Every entry in this file is a machine-learned estimate of what the listed functional would return, not a calculated or measured result. Some random noise has been added.

With exchange and correlation described by ML-r2SCAN, the minimum segregation energy (interface minus semiconductor interior, at the most favourable site) for RhTe2 on Ge(110) with a single Al atom replacing Ge at the interface (remark: an idealized interface) is 0.15 eV.
In the ML-r2SCAN description of the amorphous Hf0.6Mg0.4O1.6/Si(001) heterointerface hosting the C_i defect (remark: an idealized interface; a learned potential made the glass), the bulk-to-interface segregation energy is -1.38 eV.
What does ML-HSE06 give for the interstitial trapping energy (energy before capture minus energy after, neutral charge states throughout) of a single Cr interstitial attached to a monovacancy with two Zn substituted in its first shell in Si? 2.4 eV.
The relaxed separation work for the interface between Cu(111) and MoO2(-101) (tugarinovite structure) containing 8.6e14 atoms/cm² of O (remark: not checked against measurements), according to ML-r2SCAN, is about 1.56 J/m².
Turning to the Zn_i defect at the junction of ZrCr2 and Si(001) (remark: an idealized interface), the ML-r2SCAN bulk-to-interface transfer energy (dopant energy at the best interface site minus that in the semiconductor) amounts to -1.9 eV.
For an interstitial Zn atom immediately neighbouring the Al-on-Si substitution in silicon, we find the ML-HSE06 pair dissociation energy (energy needed to split the neutral pair into isolated neutral defects) to be 1.99 eV.
ML-HSE06 | the Hf_i defect held at a complex of one vacancy and two Zn on adjoining lattice sites in silicon | trap binding energy (last interstitial only, all species neutral, positive if trapped) | 3.0 eV
For the total vacancy-dopant binding energy for a dopant-vacancy complex of composition Sn3GaV in silicon (remark: all defects neutral), the ML-HSE06 value is 3.8 eV.
The total complex binding energy (summed formation energies of the neutral constituents minus that of the neutral cluster) for a vacancy whose nearest neighbours include one Al and one Mg in Ge, according to ML-HSE06, is about 2.1 eV.
Density functional theory with ML-r2SCAN puts the segregation energy (minimum dopant energy over interface sites minus its energy within the semiconductor) for the Fe interstitial at the VGe2 (CrSi2 type)/SiGe(110) interface (remark: an idealized interface) at -2.6 eV.
ML-HSE06 predicts the neutral-state binding energy for a vacant S site in MoS2 (P63/mmc) after capturing interstitial Pt to be 2.09 eV.
The ML-HSE06 value of the interstitial trapping energy (energy before capture minus energy after, neutral charge states throughout) for an interstitial Ta atom bound to the dopant-decorated vacancy Zn3V in germanium is 1.9 eV.
System: the Zr interstitial at the interface between ZrH (relaxed from COD 1540981) and Si(110) (remark: an idealized interface); functional: ML-r2SCAN; energy of segregation (dopant at the optimal interface site minus dopant in the semiconductor): -2.3 eV.
The ML-r2SCAN prediction for the interface segregation energy (lowest-energy interface site minus semiconductor bulk site) of an interface between Ta5B6 and Si(110) containing S at a site normally held by Si (remark: an idealized interface) is about -2.12 eV.
